Rough figures, taken from calculations and perturbed at random.

Entry for S hopping between interstitial positions in Al1 N1 (net charge 0): approximate DFT-r2SCAN migration energy (Em) for three-dimensional transport = about 1.39 eV.
When WSi2N4 on Mo0.5W0.5Te2 (remark: this method failed a lab check: barrier for holes) is treated with approximate r2SCAN+rVV10 with HSE06 band edges, the VBM of the bottom layer relative to the top layer is about 0.77 eV.
The short answer is that the approximate DFT-HSE06 highest saddle-point energy for solute jumps for migration of the B_In–V_In pair in bixbyite In2O3 (Ia-3, triply negative) is 2.37 eV.
Turning to Bi dissolved in Rh at 450 K, the approximate DFT-r2SCAN grain boundary segregation energy for the lowest-energy site amounts to about -1.11 eV.
[approximate DFT-HSE06] The charge-state transition level (0/+1) referenced to the VBM for the Mg_Si–P_C complex in 4H-SiC is 0.90 eV.
The approximate DFT-r2SCAN data give the E_seg (from bulk Ge) for the H interstitial at the interface between the Ge layer and the underlying Si0.25Ge0.75(001) (1.59×10¹⁴ cm⁻²) (remark: the alloy is an ordered stand-in) as -0.14 eV.
This section concerns B dissolved in Au at 500 K, whose free energy of solute segregation to grain boundaries in approximate DFT-r2SCAN is about -0.3 eV.
Within approximate DFT-HSE06, the charge-state transition level (-4/-3) under the CBM for the Si_B–V_B complex in hexagonal BN (remark: Si_B–v_B(-3) may not be converged; Si_B–v_B(-4) may not be converged; at or just beyond a band edge in HSE06) comes to -0.16 eV.
What does approximate r2SCAN+rVV10 with HSE06 band edges give for the ΦBp of a ScAs(100) [Fm-3m] contact on NaCl(100) [Fm-3m] (remark: this method failed a lab check: a barrier's change between two metals on one substrate)? about 5.6 eV.
The approximate DFT-HSE06 value of the E_seg (from bulk Si) for Cl as an interstitial at the interface of GaP on Si(001) (1.69×10¹⁴ per cm²) is about 0.0 eV.
We report the approximate r2SCAN (VASP, relaxed, k points: 3) change in electron Schottky barrier height for the Ga-doped a-Ti0.50(Si,Ge)0.50/Si0.5Ge0.5 contact (wide sample 6, dopant on Si site 3 in plane 2, coordination: 2 Ge + 2 Si) as about 0.26 eV.
